These calculated values have been blurred a little, so none is exact

compound  space group  case  theory  result
diamond cubic Si  Fd-3m  single Sn atom replacing Si in the first coordination shell of the Co interstitial  approximate HSE06  binding energy (attraction positive) for Sn_Si(0) + Co_i(+1) → Sn_Si–Co_i(+1) 0.09 eV
zinc-blende GaAs  -  Hf_Ga–V_Ga complex with charge -2  approximate r2SCAN  energy barrier for diffusion (excluding formation) (in all three dimensions) 1.13 eV